Surrogate-model predictions

{"compound": "film of VB(010) on cubic GeTe(111)", "method": "ML-predicted r2SCAN+rVV10", "remark": "this method failed a lab check: work of separation", "work of separation [J/m²]": 2.75}
{"compound": "film of Cr3C(010) on Ni3B(010)", "method": "ML-predicted r2SCAN+rVV10", "work of separation [J/m²]": 7.16}
{"compound": "I4/mmm Pt2Si(100) on I4/mcm Ta2Si(101)", "method": "ML-predicted r2SCAN+rVV10", "work of separation [J/m²]": 4.01}
{"compound": "film of Ti(10-10) on FeNi(001)", "method": "ML-predicted r2SCAN+rVV10", "work of separation [J/m²]": 4.88}
{"compound": "film of CuS(0001) on CdTe(100)", "method": "ML-predicted r2SCAN+rVV10", "remark": "this method failed a lab check: work of separation", "work of separation [J/m²]": 0.61}
{"compound": "film of LaBO3(101) on Bi12GeO20(100)", "method": "ML-predicted r2SCAN+rVV10", "work of separation [J/m²]": 0.77}
{"compound": "film of HoRh(110) on GaPO4(0001)", "method": "ML-predicted r2SCAN+rVV10", "remark": "this method failed a lab check: work of separation", "work of separation [J/m²]": 2.86}
{"compound": "Rh(001)/B-terminated YB2(0001) interface", "method": "ML-predicted r2SCAN+rVV10", "remark": "this method has passed no lab check, and failed one on pairs that react", "work of separation [J/m²]": 6.26}
{"compound": "Cd(0001)/SrMoO3(110) interface", "method": "ML-predicted r2SCAN+rVV10", "remark": "this method has passed no lab check, and failed one on pairs that react", "work of separation [J/m²]": 0.79}
{"compound": "film of TiRu(100) on Ta2Se3(10-1)", "method": "ML-predicted r2SCAN+rVV10", "work of separation [J/m²]": 2.33}
{"compound": "Cmcm TiSi2(001) on P-3m1 ZrTe2(0001)", "method": "ML-predicted r2SCAN+rVV10", "work of separation [J/m²]": 0.6}
{"compound": "film of SrWO4(001) on cubic ZnS(100)", "method": "ML-predicted r2SCAN+rVV10", "work of separation [J/m²]": 0.85}
{"compound": "film of ZrB2(10-11) on ZrW2(110)", "method": "ML-predicted r2SCAN+rVV10", "work of separation [J/m²]": 4.7}
{"compound": "film of YbIn(110) on Ti6Ge5(110)", "method": "ML-predicted r2SCAN+rVV10", "work of separation [J/m²]": 2.27}
{"compound": "film of BaZnO2(10-10) on MgF2(110)", "method": "ML-predicted r2SCAN+rVV10", "work of separation [J/m²]": 1.41}
{"compound": "film of ZrS(001) on In(110)", "method": "ML-predicted r2SCAN+rVV10", "work of separation [J/m²]": 0.82}
{"compound": "film of ScPt3(111) on MgMoN2(0001)", "method": "ML-predicted r2SCAN+rVV10", "remark": "this method failed a lab check: work of separation", "work of separation [J/m²]": 3.23}
{"compound": "film of RuB2(110) on GaGeTe(0001)", "method": "ML-predicted r2SCAN+rVV10", "remark": "this method failed a lab check: work of separation", "work of separation [J/m²]": 0.5}
{"compound": "film of Au(100) on Pb(111)", "method": "ML-predicted r2SCAN+rVV10", "work of separation [J/m²]": 1.97}
{"compound": "film of Pd13Te3(111) on TiB2(0001)", "method": "ML-predicted r2SCAN+rVV10", "work of separation [J/m²]": 4.77}
{"compound": "film of cubic GaN(110) on BaSe(100)", "method": "ML-predicted r2SCAN+rVV10", "work of separation [J/m²]": 1.26}
{"compound": "film of AuSn(0001) on TmAu(111)", "method": "ML-predicted r2SCAN+rVV10", "work of separation [J/m²]": 2.91}
{"compound": "film of Zr5Te6(10-10) on Lu(0001)", "method": "ML-predicted r2SCAN+rVV10", "work of separation [J/m²]": 1.96}
{"compound": "Fm-3m PtIn2(111) on P6/mmm SrAg5(10-10)", "method": "ML-predicted r2SCAN+rVV10", "work of separation [J/m²]": 1.65}
{"compound": "film of trigonal SiO2(10-11) on CdSnAs2(110)", "method": "ML-predicted r2SCAN+rVV10", "work of separation [J/m²]": 1.32}
{"compound": "film of tetragonal MoO2(001) on Zr9S2(001)", "method": "ML-predicted r2SCAN+rVV10", "work of separation [J/m²]": 3.89}
{"compound": "film of VIr3(111) on LaNi2(111)", "method": "ML-predicted r2SCAN+rVV10", "work of separation [J/m²]": 3.65}
{"compound": "P213 RhSi(100) on Pnma Ca2Ge(100)", "method": "ML-predicted r2SCAN+rVV10", "remark": "this method failed a lab check: work of separation", "work of separation [J/m²]": 1.83}
{"compound": "film of α-W(110) on LiCl(100)", "method": "ML-predicted r2SCAN+rVV10", "remark": "this method failed a lab check: work of separation", "work of separation [J/m²]": 0.35}
{"compound": "Fm-3m Pt(111) on I41md TaAs(001)", "method": "ML-predicted r2SCAN+rVV10", "work of separation [J/m²]": 5.87}
{"compound": "P63/mmc TaS2(0001) on R-3m PdCoO2(01-15)", "method": "ML-predicted r2SCAN+rVV10", "work of separation [J/m²]": 1.36}
{"compound": "Fm-3m Pd(100) on P63/mmc GaSe(0001)", "method": "ML-predicted r2SCAN+rVV10", "remark": "this method failed a lab check: work of separation", "work of separation [J/m²]": 1.13}